Task: estimate the ML-r2SCAN meta-GGA result for SrFe2SiC in Cmcm.
Answer: formation enthalpy -0.10 eV/atom

Q: What does ML-r2SCAN+rVV10 give for Nd4SbTe3 in I4/mmm?
A: The shear modulus is 30.7 GPa.

Q: What does ML-r2SCAN with HSE06's shift give for glassy Ta0.5Si0.3Te0.2Ox (remark: a learned potential made the glass; this method failed a lab check)?
A: The estimated optical band gap (Tauc) is 4.46 eV.

Task: estimate the ML-r2SCAN+rVV10 with HSE06 band edges result for the cubic HfRu(110)/monoclinic MnPS3(001) interface (remark: this method failed a lab check).
Answer: φBn 1.11 eV

Q: What does ML-r2SCAN meta-GGA give for FrCa(CO3)F in P3?
A: The high-frequency dielectric constant ε∞ (r2SCAN) is 2.53.

Task: estimate the ML-r2SCAN meta-GGA result for the (0001) surface of Sr3Pt8Au in R3m.
Answer: E_vac − EF 3.26 eV

Q: What does ML-r2SCAN+rVV10 give for Cs6OCl4 in R-3c?
A: The effective mass of a hole (m*h) is 20.3 m₀.

Q: What does ML-r2SCAN+rVV10 with HSE06 band edges give for Cr(110) on LaOCl(001) (matlockite structure)?
A: The φBn is 1.39 eV.

Task: estimate the ML-DD-RSH-CAM result for Mg on In's site in Ag2InAlSe4 in I-4 (remark: further charges may be stable).
Answer: acceptor level (0/-1) above Ev 0.16 eV

Q: What does ML-r2SCAN+rVV10 give for InGa3N4 in P1?
A: The bulk elastic modulus is 184 GPa.

Q: What does ML-r2SCAN meta-GGA give for Ge dissolved in Co at 800 K?
A: The Gibbs free energy of grain boundary segregation is -0.32 eV.

Task: estimate the ML-r2SCAN meta-GGA result for the NbRh3/GaAs(110) interface.
Answer: specific interfacial energy 0.66 J m⁻²

Task: estimate the ML-r2SCAN meta-GGA result for Zr6Bi3Te7AuO4 in Fm-3m.
Answer: bulk elastic modulus 68 GPa

Q: What does ML-r2SCAN+rVV10 give for BSb2PH12Pb2 in Amm2?
A: The bulk elastic modulus is 16.6 GPa.

Task: estimate the ML-DFT (PBEsol) result for Sc5As2 in Cmcm.
Answer: bulk elastic modulus 84 GPa

Task: estimate the ML-r2SCAN+rVV10 with HSE06 band edges result for the Ir(001)–NaTaO3(120) interface.
Answer: φBn 0.86 eV

Q: What does ML-r2SCAN meta-GGA give for the (011) face of SmY2TaO7 in Cmcm (from the bulk band edges) (remark: 4f levels left out)?
A: The ionization potential (IP) is 6.41 eV.

Q: What does ML-r2SCAN meta-GGA give for the (11-1) surface of Li3Zn2SbO6 in C2/m?
A: The ionization potential (IP) is 5.69 eV.

Task: estimate the ML-r2SCAN meta-GGA result for K28La7Ti3Nb2Rh16 in P3m1.
Answer: intraband plasma frequency 1.64 eV

Task: estimate the ML-r2SCAN+rVV10 with HSE06 band edges result for cubic RuSi(100) with a hexagonal Si3N4(0001) overlayer.
Answer: valence band offset Ev(Si3N4) − Ev(RuSi) -1.40 eV

Q: What does ML-r2SCAN+rVV10 give for glassy Se0.62As0.19Te0.19 (remark: a learned potential made the glass)?
A: The ρ is 4.68 g cm⁻³.

Task: estimate the ML-r2SCAN meta-GGA result for the (20-25) face of ErCo12B6 in R-3m.
Answer: surface energy σ 2.69 J m⁻²

Q: What does ML-r2SCAN+rVV10 give for LaAl2AgHg3Se6 in P1?
A: The conduction-band effective mass is 0.38 m₀.

Q: What does ML-r2SCAN+rVV10 with HSE06 band edges give for hexagonal BeO(0001)A with an orthorhombic SrCaSi(001) overlayer?
A: The valence band offset Ev(SrCaSi) − Ev(BeO) is 5.26 eV.